Formula & Symmetry & Theory & Bulk elastic modulus [GPa] \\
\hline
Mn12H22Nb6O10 & P-1 & ML-r2SCAN+rVV10 & 90 \\